These calculated values have been blurred a little, so none is exact.

In approximate HSE06 hybrid DFT, the metastable E(7+/6+) - E_VBM associated with H in an interstitial position neighboring a C-on-O substitution in α-alumina (No. 167) (remark: C_O–H_i(+7) may not be converged) is 1.36 eV.
For a system consisting of As on Si's site next to interstitial O in diamond cubic Si (Fd-3m), the approximate HSE06 hybrid DFT pair binding energy (energy cost of separating the pair) for neutral pair from neutral constituents is about 0.03 eV.
The W_sep for the Ru (0001)–Zr-terminated orthorhombic perovskite-type CaZrO3 (010) interface (remark: this method failed a lab check: a work of adhesion's change between two substrates), according to approximate r2SCAN+rVV10, is 1.64 J/m^2.
The entry for a Σ9(221) copper bicrystal with carbon impurities occupying the boundary's interstitial positions 2 and 3 as well as its large-volume substitutional position records the approximate r2SCAN (Ansatz, relaxing) segregation energy per defect as about -1.0 eV.
[approximate HSE06 hybrid DFT] The E(0/-) - E_VBM for W on In's site next to a vacancy of In in InGaZnO4 (P2/m, an ordered alloy) is 3.18 eV.
Density functional theory with approximate r2SCAN+rVV10 with HSE06 band edges puts the electron injection barrier for a L12 VRh3 (100) contact to tetragonal SrTiN2 (001) (remark: this method failed a lab check: a barrier's change between two metals on one substrate) at about -0.1 eV.
Approximate r2SCAN meta-GGA predicts the three-dimensional migration energy for vacancy-mediated Mo diffusion on the Ir sublattice in fcc iridium (No. 225) to be about 2.42 eV.
This section concerns a film of tetragonal HgCdTe2 (100) [zincblende (110)] on trigonal Si3N4 (10-10), whose conduction-band offset (HgCdTe2 minus Si3N4) in approximate r2SCAN+rVV10 with HSE06 band edges is about -4.86 eV.
The segregation energy per defect for the Σ7 (0001) Ru twist grain boundary with V_Ru at both the roomy and the tight site, according to approximate r2SCAN meta-GGA, is -1.22 eV.
Checked the approximate HSE06 hybrid DFT 2D migration barrier in the (0 0 1) plane for Na diffusing interstitially in corundum alumina (No. 167, singly positive) and got 2.45 eV.
The predicted E_seg (from bulk Ge) for Te_Ge or Te_Si at the Si0.5Ge0.5/Ge(001) heterointerface (2D concentration of 0.78×10¹⁴ atoms per cm²) (remark: the alloy is an ordered stand-in), using approximate r2SCAN meta-GGA, is about -0.2 eV.
We report the approximate r2SCAN+rVV10 W_sep for the rutile IrO2 (100)/rhombohedral Bi (01-12) interface as about 1.77 J/m^2.
The approximate r2SCAN+rVV10 with HSE06 band edges hole injection barrier for a cubic ScAl3 (111) contact to trigonal HfS2 (0001) (remark: this method failed a lab check: a barrier's change between two metals on one substrate) is 1.55 eV.
Result for the Si0.75Ge0.25/Si(001) heterostructure with an interfacial Ge or Si atom replaced by S (2D concentration of 0.84×10¹⁴ atoms per cm²) (remark: the alloy is an ordered stand-in), approximate r2SCAN meta-GGA level, E_seg (from bulk Si): about -0.11 eV.
Using approximate HSE06 hybrid DFT, we find that the E_CBM - E(2+/-) for a F-on-O substitution neighboring a C-on-O substitution in m-hafnium oxide is 2.52 eV.
